Estimated by a model fitted to DFT

{"formula": "monoclinic HfO2", "case": "Na interstitial neighboring a Li interstitial", "xc": "surrogate HSE", "remark": "shallow levels aren't counted", "(2+/0) transition level below the conduction band [eV]": 0.63}